Crystal, Space group, System, Method, Result
Y3Hf3TiN8 (10-11), R-3m, -, ML-DFT-r2SCAN, adsorption energy of O by r2SCAN -1.23 eV
Y4Ni3O10 (001), Cmce, -, an ML model of the study of adsorption in HSE06 (starting from r²SCAN's structures), adsorption energy of CO by HSE06 -1.00 eV
MoRh2Cu, P21/m, (30-1) surface, an ML model of the study of adsorption in HSE06 (starting from r²SCAN's structures), adsorption energy of S by HSE06 -2.38 eV
SiO2, P42/mnm, (110) surface, an ML model of the study of adsorption in HSE06+D4 (starting from r²SCAN+rVV10's structures), adsorption energy of CO by HSE06+D4 -0.57 eV
VWMo6 (110), Cmmm, -, ML-RPBE, adsorption energy of H by RPBE -0.63 eV
CaAg2Pd4, I4/mmm, (110) surface, an ML model of the study of adsorption in HSE06+D4 (starting from r²SCAN's structures), adsorption energy of Cl by HSE06+D4 -1.74 eV
SiTe2 (110), I-43m, -, an ML model of the study of adsorption in HSE06+D4 (starting from r²SCAN+rVV10's structures), adsorption energy of CO by HSE06+D4 -0.40 eV
Sr3Ti2O7 (001), I4/mmm, -, ML-RPBE, adsorption energy of C by RPBE 4.55 eV
ordered Zr0.75Ti0.25Rh (113), P4/mmm, -, ML-RPBE, adsorption energy of H by RPBE -0.63 eV
Ta4C3Se2, P-3m1, (0001) surface, an ML model of the study of adsorption in HSE06+D4 (starting from r²SCAN's structures), adsorption energy of S by HSE06+D4 1.43 eV
Ba12ZnAgRh2 (10-17), R-3, -, an ML model of the study of adsorption in HSE06+D4 (starting from r²SCAN's structures), adsorption energy of H by HSE06+D4 -0.75 eV
SrRu2Ge2 (001), I4/mmm, -, an ML model of the study of adsorption in HSE06+D4 (starting from r²SCAN's structures), adsorption energy of OH by HSE06+D4 -0.96 eV